Approximate values from a learned model for known or invented materials:

Formula & Method & Valence offset (film less substrate) [eV] \\
\hline
tetragonal SnO2 (100)/triclinic In4Sn3O12 (001) heterojunction & ML-r²SCAN+rVV10 with HSE06 band edges & -0.14 \\
monoclinic HgCdO2 (11-1)/tetragonal Ba3In2O6 (001) heterojunction & ML-r²SCAN+rVV10 with HSE06 band edges & -0.29 \\
monoclinic Cu2GeS3 (010)/tetragonal Sr2TiO4 (001) heterojunction & ML-r²SCAN+rVV10 with HSE06 band edges & 2.17 \\
orthorhombic Sr2Ta2O7 (010)/orthorhombic Ba2ZnAs2 (010) heterojunction & ML-r²SCAN+rVV10 with HSE06 band edges & -4.05 \\